Machine-learning estimates for possibly hypothetical materials (not simulated directly):

In4Ti3HfSb4O24 [P2/c]
functional: ML-G0W0 with spin-orbit coupling
predicted bandgap energy: 4.28 eV

V4Al2Mn3Mg2SrO18(001) surface [Cm]
functional: ML-r²SCAN+U+rVV10
ionisation energy: 4.20 eV

Cd0.5Hg0.5S/In0.4375Al0.125Ga0.4375As on a (001) InP substrate
functional: ML-HSE06 + SOC
remark: this method failed a lab check
ΔEv (Hg0.5Cd0.5S relative to In0.4375Al0.125Ga0.4375As): -0.84 eV

amorphous Si–Ta–Sc–O–N (17.2 at.% Si, 10.6 at.% Ta, 5.3 at.% Sc, 63.6 at.% O and 3.3 at.% N)
functional: ML-hybrid DFT (HSE06)
remark: a learned potential made the glass
predicted electronic band gap taking tail states into account: 4.61 eV

ScGa/CdZnTe2(110) interface
functional: ML-r²SCAN with HSE06 band edges
remark: this method failed a lab check
electron injection barrier: 0.32 eV

InGaSnF6 [P3m1]
functional: ML-r²SCAN+rVV10
hole effective mass mh*: 4.0 m0

cubic SiGe(110) covered by B1 MgO(100)
functional: ML-r²SCAN+rVV10 with HSE06 band edges
ΔEv (MgO relative to SiGe): -2.07 eV

Pr2Au5Zn5 [Cmmm]
functional: ML-r²SCAN+rVV10
formation energy from the elements: -0.55 eV atom⁻¹

AlZrLaSr2F14(001) surface [I4/mmm], from the bulk band edges
functional: ML-hybrid DFT (HSE06)
ionisation energy: 10.83 eV

magnesium wolframate (MgWO4) [P2/c]
functional: ML-DFT (r2SCAN)
r2SCAN electronic dielectric constant: 4.12

SeF7Ga(110) surface [I23]
functional: ML-r²SCAN+rVV10
ionisation energy: 9.39 eV

Cu3Ga2S6O18 [P21/c]
functional: ML-DFT (r2SCAN)
formation energy from the elements: -1.27 eV atom⁻¹